Surrogate-model predictions for known or invented materials

With ML-HSE06, we obtain for O2Se12Zr7 (space group C2, monoclinic) an estimated direct band gap of 1.3 eV.
Calculations on AsCsO2Te (space group P-1, triclinic) with ML-HSE06 yield an estimated direct band gap of 3.0 eV.
With ML-HSE06, we obtain for C12Cl20La2O2 (space group C2/c) an estimated direct band gap of 4.1 eV.
Calculations on GaInIrMgO8Te (space group P21, monoclinic) with ML-HSE06 yield an estimated direct band gap of 1.5 eV.
Calculations on Ag3Se3TaTe (space group R3m, rhombohedral) with ML-r2SCAN+rVV10 yield an estimated direct band gap of 2.2 eV.
With ML-HSE06, we obtain for Li2O6SbTa (space group R3, rhombohedral) an estimated direct band gap of 5.3 eV.
With ML-HSE06, we obtain for NaCr(HfO4)2 (space group C2/m) an estimated direct band gap of 1.7 eV.
With ML-HSE06, we obtain for K2In2Ga2As4O16(OH)2 (space group P-1) an estimated direct band gap of 4.8 eV.
With ML-r2SCAN+U, we obtain for ordered Mg0.5Cd0.5O (space group Pbca, orthorhombic) an estimated direct band gap of 1.8 eV.
With ML-HSE06, we obtain for Br8Mn2Ru (space group C2/m, monoclinic) an estimated direct band gap of 1.1 eV.
With ML-PBEsol, we obtain for LiSr4La3N6 (space group Im-3m) an estimated direct band gap of 0.4 eV.
Calculations on PS2SeZn (space group C2/m, monoclinic) with ML-HSE06+D3 yield an estimated direct band gap of 3.1 eV.
With ML-HSE06, we obtain for BaBr6KLu2O5Y3 (space group Cm, monoclinic) an estimated direct band gap of 1.4 eV.
Calculations on Tl2CuHgCl6 (space group C2/m) with ML-HSE06 yield an estimated direct band gap of 2.6 eV.
Calculations on As2O6Sr (space group Pbcn, orthorhombic) with ML-HSE06 yield an estimated direct band gap of 5.1 eV.
With ML-HSE06, we obtain for CeGe7S16 (space group C2, monoclinic) an estimated direct band gap of 2.3 eV.
Calculations on Be3CrO6 (space group P-421m, tetragonal) with ML-HSE06 yield an estimated direct band gap of 3.4 eV.
With ML-r2SCAN, we obtain for CuGa2GeO9Sr4 (space group P-1, triclinic) an estimated direct band gap of 1.5 eV.
With ML-r2SCAN+U, we obtain for AlAs2Ca2Fe3O13 (space group P21/m, monoclinic) an estimated direct band gap of 2.3 eV.
With ML-r2SCAN, we obtain for F5Fr2Mg (space group P4/mmm, tetragonal) an estimated direct band gap of 0.7 eV.
Calculations on C2N4O6Sn (space group P-1, triclinic) with ML-r2SCAN+rVV10 yield an estimated direct band gap of 2.2 eV.
With ML-HSE06, we obtain for Br4Cs2I2V (space group I4/mmm, tetragonal) an estimated direct band gap of 1.2 eV.
Calculations on CoFeH12In2 (space group C2221, orthorhombic) with ML-r2SCAN+U+rVV10 yield an estimated direct band gap of 1.9 eV.
Calculations on Cs2Sb3As3Te (space group P-1) with ML-r2SCAN+rVV10 yield an estimated direct band gap of 1.2 eV.
Calculations on As4O20PbSm6 (space group P-1, triclinic) with ML-HSE06 (remark: 4f levels left out) yield an estimated direct band gap of 5.2 eV.
With ML-HSE06, we obtain for Au3K6Na3O16P4 (space group P-1, triclinic) an estimated direct band gap of 3.6 eV.
Calculations on CaMgRb2Sb2 (space group P-4m2, tetragonal) with ML-r2SCAN+rVV10 yield an estimated direct band gap of 1.7 eV.
Calculations on CsPb2BiCl8 (space group P2/m) with ML-HSE06 yield an estimated direct band gap of 3.8 eV.
Calculations on Br6Na2PbSr (space group R3, rhombohedral) with ML-HSE06 yield an estimated direct band gap of 4.9 eV.
Calculations on BaCr2CuO8 (space group P-1, triclinic) with ML-r2SCAN yield an estimated direct band gap of 1.2 eV.
With ML-r2SCAN+rVV10, we obtain for As6BeGa2MgSi2 (space group P-1, triclinic) an estimated direct band gap of 1.4 eV.
Calculations on Br2CaF2Zn (space group P212121, orthorhombic) with ML-HSE06 yield an estimated direct band gap of 5.3 eV.